Within ML-r2SCAN+rVV10, Al<sub>0.46</sub>In<sub>0.25</sub>Ga<sub>0.22</sub>Mg<sub>0.07</sub>O<sub>1.465</sub> glass (remark: a learned potential made the glass) is found to have a Young's modulus of 125 GPa. Zr2CoRhTe6 in P-1 was studied in ML-r2SCAN+rVV10, where its energy of formation equals -0.67 eV/atom. NiPSe<sub>3</sub> in C2/m was studied in ML-r2SCAN and r2SCAN+rVV10, where its electronic permittivity equals 9.0. Within ML-HSE06, Nb<sub>Ta</sub> in ordered Ba<sub>0.5</sub>Sr<sub>0.5</sub>Ta<sub>2</sub>Se<sub>6</sub> in P2<sub>1</sub>/c (remark: further charges may be stable) is found to have a transition level above valence band (+1/0) of 0.01 eV. LiP4N7 in Pnma was studied in ML-HSE06, where its electronic permittivity equals 3.88. PbClF(001) on top of MoSe<sub>2</sub>(0001), fit 2 was studied in ML-r2SCAN+rVV10 with HSE06 band edges, where its valence offset (film less substrate) equals -2.77 eV. Within ML-HSE06, Si<sub>N</sub> in sodalite-type Mg<sub>4</sub>P<sub>6</sub>N<sub>12</sub>S (remark: further charges may be stable) is found to have a transition level above valence band (+1/0) of 3.37 eV. B<sub>24</sub>Ni<sub>11</sub>W<sub>65</sub> glass was studied in ML-r2SCAN (remark: a learned potential made the glass; the modulus is about 15% above a fully relaxed glass's), where its Young's modulus equals 258 GPa. Within ML-r2SCAN+rVV10, Be2Sn2As3P in C2 (remark: without LO-TO splitting) is found to have a top optical phonon of 563 cm-1. amorphous Si72Sr15Y13 oxide was studied in ML-r2SCAN+rVV10 (remark: a learned potential made the glass), where its Young's modulus equals 69 GPa. Within ML-r2SCAN, the Re<sub>3</sub>B–ZnTe(110) interface is found to have an interface energy of 2.06 J/m². Within ML-DD-r2SCANH with spin-orbit coupling, Ba<sub>2</sub>CdCuMo<sub>4</sub>O<sub>16</sub> in C2/c is found to have a predicted band gap of 4.87 eV. The (01-12) surface of Ga3S in R-3m was studied in ML-r2SCAN+rVV10, where its surface energy equals 0.56 J/m2. Within ML-HSE06 on a learned potential's paths, F migration by the vacancy mechanism in SrAlGeF in P3m1 (charge: -1, path: the easiest) is found to have a migration barrier of 1.25 eV. Cr(100) on a BaO<sub>2</sub>(001) substrate was studied in ML-r2SCAN+rVV10 with HSE06 band edges (remark: this method failed a lab check), where its electron barrier equals 2.53 eV. orthorhombic NH<sub>4</sub>H<sub>2</sub>PO<sub>4</sub>(001) was studied in ML-r2SCAN+rVV10, where its surface energy equals 0.37 J/m2. Within ML-r2SCAN+rVV10 with HSE06 band edges, F-43m GaAs(110) on Pbca HfO2(011), fit 2 is found to have a valence offset (film less substrate) of 3.42 eV. Within ML-r2SCAN, quasi-harmonic to first order, Ti2Si2N in R-3m is found to have a mean linear thermal expansion at 300 K by r2SCAN of 8.8 10⁻⁶/K. amorphous 75SnO2-19In2O3-6SiO2 (mol%) was studied in ML-r2SCAN+rVV10 (remark: a learned potential made the glass), where its Young's modulus equals 119 GPa. an In<sub>0.375</sub>Ga<sub>0.625</sub>As<sub>0.5625</sub>P<sub>0.4375</sub>/In<sub>0.5</sub>Al<sub>0.25</sub>Ga<sub>0.25</sub>As heterostructure, (110) orientation, at the in-plane lattice constant of GaAs was studied in ML-HSE06 + SOC (remark: this method failed a lab check), where its hole barrier from the first layer into the second equals -0.17 eV. Within ML-r2SCAN, the a-SiO<sub>2</sub>/a-HfO<sub>2</sub> interface with Be–Sr oxide interlayer (cation ratio 75:25) (remark: a learned potential made the glass; this method failed a lab check; the HfO2 is largely crystalline) is found to have a threshold shift of -0.315 V. Sr<sub>3</sub>Ga<sub>6</sub>Cd<sub>5</sub>(103) in I-4m2 was studied in ML-r2SCAN, where its surface energy equals 0.77 J/m2. Li<sub>2</sub>ZnSnS<sub>4</sub> in P3<sub>2</sub> was studied in ML-HSE06, where its electronic permittivity equals 4.53. Al<sub>0.45</sub>Hf<sub>0.26</sub>Nb<sub>0.23</sub>Si<sub>0.06</sub>O<sub>1.89</sub> glass was studied in ML-r2SCAN+rVV10 (remark: a learned potential made the glass), where its formation energy equals -3.24 eV/atom.